Estimated by a model fitted to DFT

LaRu$_2$(111)/Y$_2$MoO$_6$(110)
functional: surrogate r2SCAN+rVV10
remark: this method failed a lab check: work of separation
interfacial work of separation: 1.88 J m⁻²

Cu(111)/LiO(10$\bar{1}$2)
functional: surrogate r2SCAN+rVV10
remark: this method failed a lab check: work of separation
interfacial work of separation: 1.52 J m⁻²

TiC(100)/PtSn(10$\bar{1}$0)
functional: surrogate r2SCAN+rVV10
interfacial work of separation: 1.36 J m⁻²

NbSe$_2$(0001)/IrGe$_4$(0001)
functional: surrogate r2SCAN+rVV10
interfacial work of separation: 1.31 J m⁻²